Surrogate-model predictions

Within ML-predicted r²SCAN+rVV10, Ru(10-10) [P63/mmc] deposited on LaCuOSe(100) [P4/nmm] (remark: this method failed a lab check: work of separation) is found to have an ideal work of separation of 2.13 J m-2.